Note: every value here is a machine-learned estimate of the named method's result; none was calculated or measured. Some random noise has been added.

Within ML-predicted DFT (r2SCAN), the interface segregation energy (referenced to the dopant inside the semiconductor, negative if the best interface site attracts it) for carbon substituting for Ge at the Ge(001) face beneath a layer of a-La₀.₆Al₀.₄O₁.₅ (remark: an idealized interface; a learned potential made the glass) comes to about -1.50 eV.
For a system consisting of the Si–Zr complex (Si_O–Zr_i) in fluorite CeO2, the ML-predicted hybrid DFT (HSE06) binding energy (positive if they attract) (between neutral defects) is 1.4 eV.
In ML-predicted hybrid DFT (HSE06), the incremental interstitial binding energy associated with a vacancy whose nearest neighbours include two As in α-Ge after capturing the Mo_i defect (remark: all defects neutral) is 2.7 eV.
The predicted pairing energy (neutral defects, positive if bound) for a pair made of a Zr interstitial defect and Au at the In position in zinc-blende indium monophosphide (F-43m, #216), using ML-predicted hybrid DFT (HSE06), is 2.45 eV.
When the complex formed by an O monovacancy and vanadium on the Ga site in InGaZnO4 (P2/m, an ordered alloy) is treated with ML-predicted hybrid DFT (HSE06), the complex binding energy (neutral pair from neutral constituents, > 0 is attractive) is about -0.08 eV.
In ML-predicted DFT (r2SCAN), the interfacial segregation energy associated with one iron atom in an interstitial position at an interface site in the Rh/Ge(001) stack (remark: an idealized interface) is -3.0 eV.
Estimated binding energy E$_b$ (energy released on pairing) for neutral defects for C on Se's site next to interstitial Zr in zinc-blende ZnSe (F-43m) (ML-predicted hybrid DFT (HSE06)): 4.3 eV.
For a system consisting of the YNi/Si(001) heterointerface hosting interstitial lithium (remark: an idealized interface), the ML-predicted DFT (r2SCAN) segregation energy (final minus initial energy as the dopant leaves the semiconductor interior for the best interface site) is -0.4 eV.
The ML-predicted DFT (r2SCAN) prediction for the interfacial segregation energy of one tellurium atom in place of a host Si atom at the junction of Zr₂Si and Si(111) (remark: an idealized interface) is -1.6 eV.
Within the ML-predicted hybrid DFT (HSE06) approximation, the overall cluster binding energy (all species neutral, positive when more stable than the fully separated parts) for a vacancy with two As and two In on neighbouring lattice sites in elemental silicon takes the value 6.1 eV.
What does ML-predicted DFT (r2SCAN) give for the minimum segregation energy (interface minus semiconductor interior, at the most favourable site) of interstitial tantalum placed at the YRh (relaxed from COD 2310893)-on-Si(001) interface (remark: an idealized interface)? -2.63 eV.
Method: ML-predicted DFT (r2SCAN); property: energy of segregation (dopant at the optimal interface site minus dopant in the semiconductor); structure: one phosphorus atom in place of a host Si atom at the SiGe(001) face beneath a layer of Hf₂Si (remark: an idealized interface); value: -1.7 eV.
The predicted interfacial work of separation for NiAl(110) bonded to FeB-type TiB(101) with 1.0e15 fluorine atoms per square centimetre in between (remark: this method has passed no lab check, and failed one on pairs that react), using ML-predicted r2SCAN+rVV10, is 1.20 J/m2.
In the case of the Hf₅Ge₃/SiGe(001) interface with beryllium on the Si sublattice (remark: an idealized interface), the segregation energy (negative when the best interface site is more stable than a site inside the semiconductor) from ML-predicted DFT (r2SCAN) is about -1.8 eV.
The predicted binding energy of the complex for neutral defects (positive means attraction) for a carbon interstitial paired with a copper-on-silicon substitution (C_i–Cu_Si) in alpha-quartz SiO2 (P3221, No. 154), using ML-predicted hybrid DFT (HSE06), is 4.9 eV.
